Crystal; Space group; Method; Elastic tensor component C66 [GPa]
monoclinic ordered ZrGe₀.₂₅Si₀.₇₅; Pm; ML-r²SCAN; 93.5
orthorhombic C₃H₁₀CdCl₃N; Pnma; ML-r2SCAN+rVV10; 7.0
monoclinic Cs2 F7 Ta1; C2/c; ML-r²SCAN; 9.0
monoclinic La6 Sb1 Sn3 Te2; C2/m; ML-r2SCAN+rVV10; 23.3
monoclinic Ca8 N5; C2/m; ML-r²SCAN; 30.6
orthorhombic Ca17 Mg3 Sn2 Sr3; Immm; ML-r²SCAN; 16.8
tetragonal Ag1 I2 O4; I4₁/a; ML-r²SCAN; 14.6
tetragonal Ge3 Ru1 Th1; I4mm; ML-r²SCAN; 59.5
orthorhombic Cu1 K1 Lu2 S4; Cmcm; ML-r²SCAN; 42.0
tetragonal La3 Te1 Zn2; P4/mmm; ML-r²SCAN; 33.4
orthorhombic In3 Ni1 Zn4; Pmma; ML-r²SCAN; 33.5
Ba3Ca2Mg5Ga10Sn5; P1; ML-r²SCAN; 29.0